Pbam Ru5Si3(100) on I4/m Ta4N5(001) was studied in ML-r2SCAN+rVV10 (remark: this method failed a lab check), where its W_sep equals 3.6 J/m2.
a film of LaZn5(10-10) on NbP(103) was studied in ML-r2SCAN+rVV10 (remark: this method failed a lab check), where its W_sep equals 2.4 J/m2.